Machine-learning estimates for materials that may not exist (not simulated directly).

CoNd2O5Zn (space group I4/mcm)
functional: ML-r²SCAN
refractive index: 2.21

BaV2O2F8 (space group P-1)
functional: ML-HSE
refractive index: 1.608

CsSb3Si27 (space group Pmma)
functional: ML-r2SCAN, of the electrons alone, at long wavelengths
refractive index: 3.26

HfO8Sr4Ti (space group R-3m)
functional: ML-r2SCAN, of the electrons alone, at long wavelengths
refractive index: 2.02

Cs2PbGe (space group C2)
functional: ML-r2SCAN and r2SCAN+rVV10
refractive index: 2.93

Ca3PN (space group P63/mmc)
functional: ML-HSE
refractive index: 2.60

O9Ra3Sb2Sr (space group P-1)
functional: ML-HSE
refractive index: 1.88

HgTa2F12 (space group P-1)
functional: ML-HSE
refractive index: 1.520